Estimates, from a fitted model

Columns: ML-estimated coefficient of linear thermal expansion [10⁻⁶/K]; ML-estimated highest zone-center phonon frequency [wavenumbers]; ML-estimated thermal conductivity κ [W/mK]
TiCe2Na2GeC2O12 12.5 1352 1.83
ScSiB2Rh2 8.6 727 12.3
Zn0.3Ir0.7 8.9 231 26.2
Hf3SnS0.08C1.92 7.8 619 27.5
TiHfF6 -0.4 637 3.49
Mn0.37Zn0.63O (space group Fm-3m) 12.4 413 5.2
CoRuGePd 12.0 248 17.3
Al1.002Fe0.0026Cu0.0004HO2 (space group Pnma) 8.6 2159 10.9
KGaSi2O6 9.6 1105 3.83
Pd0.89Rh0.11 11.8 216 58
CoMgGeO4 9.0 773 4.65
NbSbO5 4.3 918 6.1
Mn0.9118Cd0.0582Mg0.02Ca0.01SiO3 8.9 1066 2.78
W2SnCu4Er4O18 7.8 837 1.79
Cu0.9Ba0.1O 11.3 596 3.20
In12Mg2Ba2O22 9.4 698 3.88
V0.51Ti0.49O2 8.2 853 3.29
CsAgS4 27.0 469 0.62
Ba0.8Ga0.2 (space group Im-3m) 20.8 104 1.76
Cd0.92Hg0.08Se 3.6 198 2.58
HfC0.9408N0.0192 7.3 502 37.0
CsRuIBr3 33.3 267 0.58
TlRhF6 19.2 567 1.91
Tb3Sb2Se13 13.7 245 1.01